README: all listed values are machine-learned estimates of what the stated method would give and should not be cited as calculations or measurements. Some random noise has been added.

Question: For the vacancy-dopant cluster Ga4V in silicon with interstitial Zn attached, what is the capture energy (drop in energy on adding one neutral interstitial to the neutral cluster) in ML-HSE06? Answer: about 2.9 eV.
The entry for Cr substituting for Si next to a single Y atom replacing Ge in SiGe records the ML-HSE06 pair stabilization energy (energy saved by combining two neutral defects into a neutral complex) as 2.5 eV.
The table lists the ML-r2SCAN film-substrate work of separation (including relaxation, with the impurity remaining on the surface where it is more stable) for a film of Ag(111) on α-cristobalite-type SiO2(111) with 1.4e15 Ti atoms per square centimetre at the interface (remark: not checked against measurements) as 2.5 J/m2.
Here the attachment energy (one extra neutral interstitial joining a neutral cluster, positive if bound) for an extra C atom between lattice sites held at the Te3V complex in Ge is given by ML-HSE06 as about 0.9 eV.
Turning to a pair of adjacent defects in polar orthorhombic HfO2 comprising Ni substituting for Hf and Cu at an interstitial site, the ML-HSE06 pair dissociation energy (energy needed to split the neutral pair into isolated neutral defects) amounts to 6.1 eV.
We consider the dopant-decorated vacancy In3BV in germanium, for which the ML-HSE06 total binding energy (fully separated minus clustered, neutral charge states throughout) is 3.4 eV.
We report the ML-r2SCAN interface segregation energy (referenced to the dopant inside the semiconductor, negative if the best interface site attracts it) for an interstitial Ru atom at the interface between MoSi2 (MoSi2 type) and Ge(001) (remark: an idealized interface) as -4.2 eV.
